# Neural-network predictions (not simulated directly)

We ran ML-r2SCAN on Tl2Mn3OF12 (P-1) (remark: without LO-TO splitting) and found that its highest optical phonon frequency at Γ is 750 cm⁻¹.